Within ML-r²SCAN, the (1 1 0) face of tetragonal Ta5Ge6 (I4/mmm, tetragonal) is found to have an E_surf of 1.28 J m-2.